AgScS2 [R-3m, #166] / ML-r²SCAN+rVV10 / shear modulus: 16.8 GPa
Sr0.5Ba0.5HfO3/Pb0.5Sr0.5TiO3 on a (001) SrTiO3 substrate / an ML model of a dielectric-dependent hybrid + spin-orbit coupling (remark: this method failed a lab check) / electron barrier from the first layer into the second: -1.93 eV